Estimates, from a fitted model

# ML-estimated bandgap [eV]; ML-estimated linear thermal expansion coefficient [10⁻⁶/K]; ML-estimated bulk modulus [gigapascals]; ML-estimated volume per atom [Å³]; ML-estimated Debye temperature [K]
CdCON, 3.8, 14.1, 46.8, 14.01, 239
Sb2Se8SnSr3, 0.9, 16.4, 38.5, 28.2, 200
In2FeS3.73Se0.27, 1.4, 10.0, 54, 22.3, 255
B2Cd2HoO8Sc, 4.5, 6.5, 144, 11.67, 426
BaBiOS, 1.4, 17.3, 45.1, 25.2, 190
Cu2.7WI0.3O6 (R-3, #148), 2.1, 8.7, 100, 12.55, 334
Co0.99Mn0.01C2S2N2, 3.2, 16.2, 21.1, 16.90, 259
SbI0.82Br0.18O, 2.1, 23.3, 25.5, 25.2, 159
CeEr0.97Ho0.03S3, 1.3, 12.1, 83, 23.1, 282
CsEuHf2SiTe8, 0.72, 17.0, 21.2, 34.6, 138
In1.88Cu0.12S2.8, 1.9, 12.7, 58, 23.2, 247
TlH4Br4N, 3.1, 35.8, 11.1, 21.4, 129
Zn0.73Cd0.27Cu2SnS4, 1.5, 9.4, 70, 20.4, 296
ZnAl1.69Ga0.31O4, 6.1, 6.9, 205, 9.61, 711
AsRu0.6Rh0.4S, 1.1, 7.7, 147, 16.20, 425
C2/c Na2ZrP2O8, 5.6, 13.1, 60, 12.60, 483
BaHo0.6Gd0.4CuSe3, 1.9, 14.4, 50, 25.5, 222
TlLuO0.2Se1.8, 1.4, 14.4, 46.2, 26.3, 172
Te3GeSb, 0.43, 15.1, 35.5, 31.3, 174
KAg0.2Cu0.8SnSe3, 1.3, 20.4, 25.0, 27.8, 176
Hg0.8Sr0.2Se, 1.0, 14.3, 46.6, 27.4, 155
CrK4Se4 (F-43c, #219), 1.3, 28.7, 18.3, 32.2, 172
AsRhSe, 1.0, 8.3, 148, 17.35, 377
Na2Ir0.96Ru0.04O3 (C2/m, #12), 0.42, 18.6, 93, 11.41, 354
AsCdOPr, 1.7, 12.5, 81, 20.2, 281
Dy3Al0.5SiO5.25S1.75, 3.7, 8.5, 130, 14.37, 410
Na0.6Li0.4F, 11.5, 32.9, 54, 10.74, 538
Lu0.6Tb0.4VO4, 3.6, 4.5, 136, 13.21, 408
Sr0.94Ba0.06YAgTe3, 1.5, 15.7, 39.5, 30.4, 186
CGa2, 1.1, 12.2, 109, 14.14, 452
Yb1.8Fe0.2Na0.3O2.92, 3.8, 9.9, 136, 13.19, 381
NiRb6Te4, 1.2, 29.9, 15.3, 41.9, 126